{"compound": "I4/mmm Y2BiO2(001) on Imma SiB3(110)", "method": "ML-r²SCAN+rVV10 with HSE06 band edges", "remark": "this method failed a lab check", "n-type Schottky barrier height [eV]": 0.80}
{"compound": "Fm-3m Ag(111) on Pnnm OsP2(101)", "method": "ML-r²SCAN+rVV10 with HSE06 band edges", "remark": "this method failed a lab check", "n-type Schottky barrier height [eV]": 0.80}
{"compound": "C2/m TaSb2(10-1) on Fm-3m CsF(100)", "method": "ML-r²SCAN+rVV10 with HSE06 band edges", "remark": "this method failed a lab check", "n-type Schottky barrier height [eV]": 4.53}
{"compound": "Fm-3m Cu(100) on Pnnm RuAs2(010)", "method": "ML-r²SCAN+rVV10 with HSE06 band edges", "remark": "this method failed a lab check", "n-type Schottky barrier height [eV]": 0.05}
{"compound": "Pnma SrNbO3(100) on C2/m Al2O3(100)", "method": "ML-r²SCAN+rVV10 with HSE06 band edges", "remark": "this method failed a lab check", "n-type Schottky barrier height [eV]": 1.71}
{"compound": "P6_3/mmc Zn(0001) on P4mm PbTiO3(100)", "method": "ML-r²SCAN+rVV10 with HSE06 band edges", "remark": "this method failed a lab check", "n-type Schottky barrier height [eV]": 0.49}
{"compound": "Fm-3m Ir(111) on I4/mmm PbF4(001)", "method": "ML-r²SCAN+rVV10 with HSE06 band edges", "remark": "this method failed a lab check", "n-type Schottky barrier height [eV]": 0.06}
{"compound": "Fm-3m NbN(100) on I-43m Li3NbO4(100)", "method": "ML-r²SCAN+rVV10 with HSE06 band edges", "remark": "this method failed a lab check", "n-type Schottky barrier height [eV]": 0.83}
{"compound": "Pnma Ir3Si4(100) on I-42m NiSi3P4(100)", "method": "ML-r²SCAN+rVV10 with HSE06 band edges", "remark": "this method failed a lab check", "n-type Schottky barrier height [eV]": 0.63}
{"compound": "Cmcm NiB(110) on P-3m1 BaMg2As2(0001)", "method": "ML-r²SCAN+rVV10 with HSE06 band edges", "remark": "this method failed a lab check", "n-type Schottky barrier height [eV]": 0.67}
{"compound": "I4_1md NbAs(001) on F-43m AgI(110)", "method": "ML-r²SCAN+rVV10 with HSE06 band edges", "remark": "this method failed a lab check", "n-type Schottky barrier height [eV]": 0.61}
{"compound": "P4/mbm V3B2(110) on F-43m BAs(110)", "method": "ML-r²SCAN+rVV10 with HSE06 band edges", "remark": "this method failed a lab check", "n-type Schottky barrier height [eV]": 1.14}
{"compound": "P6_3/mmc Zr2InN(0001) on Fm-3m BaO(100)", "method": "ML-r²SCAN+rVV10 with HSE06 band edges", "remark": "this method failed a lab check", "n-type Schottky barrier height [eV]": 0.11}
{"compound": "Fm-3m ZrB12(110) on P-4m2 HgCdTe2(100) [zincblende (110)]", "method": "ML-r²SCAN+rVV10 with HSE06 band edges", "remark": "this method failed a lab check", "n-type Schottky barrier height [eV]": -0.27}
{"compound": "P63/mmc AuSn(10-10) on P63/mmc LaSeF(0001)", "method": "ML-r²SCAN+rVV10 with HSE06 band edges", "remark": "this method failed a lab check", "n-type Schottky barrier height [eV]": 0.44}
{"compound": "P6_3/mmc NiAs(10-10) on Fm-3m MgSe(100), fit 2", "method": "ML-r²SCAN+rVV10 with HSE06 band edges", "remark": "this method failed a lab check", "n-type Schottky barrier height [eV]": 1.62}
{"compound": "Pnma PtSi(011) on P6_3/mmc AgAlO2(10-10)", "method": "ML-r²SCAN+rVV10 with HSE06 band edges", "remark": "this method failed a lab check", "n-type Schottky barrier height [eV]": 0.72}
{"compound": "Fm-3m Al(111) on I4/mmm Sr2ZnN2(001)", "method": "ML-r²SCAN+rVV10 with HSE06 band edges", "remark": "this method failed a lab check", "n-type Schottky barrier height [eV]": 0.63}
{"compound": "Fd-3m LaPt2(110) on Cmcm CaPtO3(010)", "method": "ML-r²SCAN+rVV10 with HSE06 band edges", "remark": "this method failed a lab check", "n-type Schottky barrier height [eV]": 0.79}
{"compound": "Fm-3m Co(100) on Cmce Ba2PdF6(111)", "method": "ML-r²SCAN+rVV10 with HSE06 band edges", "remark": "this method failed a lab check", "n-type Schottky barrier height [eV]": 1.47}
{"compound": "Fm-3m Al(100) on P-3m1 BaMg2Bi2(0001)", "method": "ML-r²SCAN+rVV10 with HSE06 band edges", "remark": "this method failed a lab check", "n-type Schottky barrier height [eV]": 0.54}
{"compound": "P6_3/mmc Cr2AlC(0001) on F-43m CuBr(110)", "method": "ML-r²SCAN+rVV10 with HSE06 band edges", "remark": "this method failed a lab check", "n-type Schottky barrier height [eV]": 0.82}
{"compound": "P4/mmm TaRu(111) on Fm-3m Tl2PtCl6(100)", "method": "ML-r²SCAN+rVV10 with HSE06 band edges", "remark": "this method failed a lab check", "n-type Schottky barrier height [eV]": 0.52}
{"compound": "Fd-3m ZrMo2(111) on Fm-3m LaP(100), fit 2", "method": "ML-r²SCAN+rVV10 with HSE06 band edges", "remark": "this method failed a lab check", "n-type Schottky barrier height [eV]": -0.41}